Estimates, from a fitted model

# ML-estimated effective electron mass [m_e]; ML-estimated band gap [electronvolts]; ML-estimated Debye temperature [kelvin]; ML-estimated compression modulus [GPa]; ML-estimated thermal conductivity [W/(m K)]
GeC is 0.38 2.58 740 198 536
RbHgSb is 0.050 0.29 140 22.6 1.16
InGa₀.₇₅Fe₀.₂₅Zn₂O₅ is 0.36 2.97 450 170 9.7
AlSe is 0.52 2.32 240 30.1 14.3
InAlMn3O6 is 0.37 3.10 480 156 4.91
Tl9SmSe6 is 0.18 0.72 120 27.6 0.409
Cd1.45Ga0.11Al0.99Sn0.45O4 is 0.32 3.62 440 157 2.92
Hg0.21Zn0.79Cr2Se4 is 0.22 1.12 250 77 2.27
SrSiAs2 is 0.40 1.44 250 51 3.55
WI3 is 1.7 1.42 110 16.4 1.59
Al₂Fe₂.₈₃Co₀.₁₇Si₃ is 2.2 0.25 640 156 6.5
Cr₂PbSe₄ is 0.73 0.66 210 61 1.28
Na3CsSnO4 [I41/a] is 0.42 3.55 300 43.8 1.50
Ge₀.₇₆Fe₀.₂₄Te is 0.59 0.45 210 41.2 1.40
CsTlP₂O₆ is 0.9 4.98 220 24.1 0.99
Sr₄Al₂Si₂HgSe₁₂ is 0.27 2.67 220 41.5 0.51